{"formula": "TaFeCo₂", "sg": "P4/mmm", "xc": "ML-HSE06", "predicted energy gap [eV]": 0.00}
{"formula": "Cs₂CuCrS₅", "sg": "Cmc2₁", "xc": "ML-HSE06", "predicted energy gap [eV]": 0.17}
{"formula": "Li9Ge2BiSb2Se8", "sg": "C222", "xc": "ML-DD-r2SCANH with spin-orbit coupling", "predicted energy gap [eV]": 1.51}
{"formula": "CuTa₂O₆ (copper(II) tantalate)", "sg": "Pbcn", "xc": "ML-HSE06", "predicted energy gap [eV]": 3.83}
{"formula": "Na₂ScN₄P₄", "sg": "I4/mmm", "xc": "ML-HSE06", "predicted energy gap [eV]": 0.00}
{"formula": "Co₂CuPt₈", "sg": "C2/m", "xc": "ML-HSE06", "predicted energy gap [eV]": 0.00}
{"formula": "Fr9Sc3Cu6Ag14F47", "sg": "P-3m1", "xc": "ML-HSE06", "predicted energy gap [eV]": 0.00}
{"formula": "Zr3TiS8", "sg": "Pnc2", "xc": "ML-HSE06", "predicted energy gap [eV]": 1.36}
{"formula": "ordered Sr₁.₅Ca₀.₅AsN₃", "sg": "P3̄m1", "xc": "ML-HSE06", "predicted energy gap [eV]": 1.99}
{"formula": "Bi4La11S22", "sg": "C2/m", "xc": "ML-HSE06", "predicted energy gap [eV]": 0.00}
{"formula": "MgMo₂O₇ (magnesium dimolybdate)", "sg": "C2", "xc": "an ML model of an optimally tuned hybrid with spin-orbit coupling", "predicted energy gap [eV]": 5.98}
{"formula": "Zn3Sb2O8", "sg": "Cm", "xc": "ML-DD-r2SCANH with spin-orbit coupling", "predicted energy gap [eV]": 3.88}
{"formula": "ordered RuI₁.₅Cl₁.₅", "sg": "Pm", "xc": "ML-HSE06", "predicted energy gap [eV]": 0.81}
{"formula": "Ca₁₂Ti₁₂Cu₅N₈", "sg": "Amm2", "xc": "ML-HSE06", "predicted energy gap [eV]": 0.00}
{"formula": "SrSmSnH₃O₆", "sg": "Pm3̄m", "xc": "ML-HSE06", "remark": "4f levels left out", "predicted energy gap [eV]": 4.48}
{"formula": "SrNiGe", "sg": "C2/m", "xc": "ML-HSE06", "predicted energy gap [eV]": 0.00}
{"formula": "Hf2Pt2GaBi", "sg": "I-42d", "xc": "ML-HSE06", "predicted energy gap [eV]": 1.10}
{"formula": "SrBi₃Pb₂Cl₃O₆", "sg": "Pc", "xc": "ML-G0W0 with spin-orbit coupling", "predicted energy gap [eV]": 2.96}
{"formula": "Ba4CoNF7", "sg": "P21", "xc": "ML-GW (G0W0@r2SCAN)", "predicted energy gap [eV]": 3.50}
{"formula": "Cs₅Sr₂Bi₂O₈F₃", "sg": "R3̄m", "xc": "ML-PBE0", "predicted energy gap [eV]": 3.84}
{"formula": "Na₂LiRhH₄", "sg": "I4/mmm", "xc": "ML-HSE06", "predicted energy gap [eV]": 1.05}
{"formula": "Ca₄Mg₄Ru₃H₂₂", "sg": "P4̄3m", "xc": "ML-HSE06", "predicted energy gap [eV]": 4.03}
{"formula": "Sr₂Ti₂P₂Se₁₁", "sg": "Pnma", "xc": "ML-HSE06", "predicted energy gap [eV]": 1.54}
{"formula": "LiOC2", "sg": "P63/mmc", "xc": "ML-HSE06", "predicted energy gap [eV]": 1.87}